Ag2CuF6 in P4/mmm; ML-r²SCAN; compression modulus 77 GPa
(101)-oriented Sc2MoC2 surface in C2/m; ML-r²SCAN; workfunction 3.45 eV